A fitted model's guesses for real and hypothetical materials (not first-principles results).

crystal & symmetry & system & theory & remark & result \\
\hline
germanium-tellurium-selenium-sulfur glass (18 at.% Ge, 38 at.% Te, 14 at.% Se and 30 at.% S) & - & - & ML-r2SCAN+rVV10 & a learned potential made the glass & Young's modulus of elasticity 16.9 GPa \\
monoclinic Ti2In2O7 & No. 12 & chromium atom occupying an indium lattice site, under the most favorable growth conditions for the defect & ML-r2SCAN with HSE06 band edges & further charges may be stable & formation energy (E_F = E_g/2) 0.58 eV \\
interface of Zn0.0625Cd0.9375Te with In0.125Al0.6875Ga0.1875As0.625Sb0.375 on a (001) In0.375Al0.625Sb substrate & - & - & ML-HSE06 + SOC & this method failed a lab check & valence band lineup (Zn0.0625Cd0.9375Te measured from In0.125Al0.6875Ga0.1875As0.625Sb0.375) -0.32 eV \\
Rb2Hg2Se & R-3m & - & ML-r²SCAN & - & predicted band-gap energy 1.31 eV \\
orthorhombic MgCuF5 & No. 71 & - & ML-r²SCAN & - & ε_∞ 2.88 \\
trigonal AlSiO3 & No. 162 & nitrogen atom occupying an oxygen lattice site & ML-r2SCAN with HSE06 band edges & further charges may be stable & (+/0) donor level above the valence band 0.53 eV \\
Ti2Ga3 on InAlP2(001) & - & - & ML-r²SCAN & - & interface energy 0.39 J/m^2 \\
trigonal Ru2Al4Hf3O13 & No. 162 & - & ML-r²SCAN & - & bulk modulus B_0 218 GPa \\
body-centered tetragonal indium & - & W at infinite dilution & ML-r²SCAN & - & E_sol relative to the pure solute element 3.10 eV \\
monoclinic Al8ZnRh2 & No. 12 & (20-1) facet & ML-r²SCAN & - & surface energy γ 1.26 J/m^2 \\
orthorhombic Rh2Sn3Ni45V3Al12 & No. 66 & (131) facet & ML-r²SCAN & - & work function Φ 4.74 eV \\
interface of Zn0.625Cd0.375Se with aluminum antimonide on a (110) GaAs substrate & - & - & ML-HSE06 + SOC & this method failed a lab check & conduction band lineup (AlSb measured from Zn0.625Cd0.375Se) 0.13 eV \\